Estimated by a model fitted to DFT

Formula	Symmetry	Case	Functional	Binding energy for neutral defects (positive = bound) [eV]
HfO2	Pca21	W on Hf's site next to Zr on Hf's site	ML-predicted HSE	0
4H-SiC	P63mc	F on C's site next to F on C's site	estimated HSE	2.36